Estimated by a model fitted to DFT

formula & space group & system & theory & remark & result \\
\hline
SiC & P63mc & Cd migration by the vacancy mechanism, 4H, on C's site, paired with a vacancy of C, charge -1 & ML-predicted r2SCAN & - & migration barrier 3.98 eV \\
ferroelectric orthorhombic HfO2 & - & first-neighbour pair formed by La on the Hf sublattice and an interstitial Cu atom & estimated HSE06 & shallow levels aren't counted & 0/-2 level relative to the VBM 4.98 eV \\
alpha-Al2O3 & - & Fe on Al's site next to interstitial O & ML-HSE06 & shallow levels aren't counted & location of ε(+2/+1) above the valence band edge 0.51 eV \\